Machine-learning estimates, not calculations

Sc₂O₃ in Ia3̄, Bᵢ migration, bixbyite, singly negative | ML-predicted hybrid DFT (HSE06) | migration barrier: 2.09 eV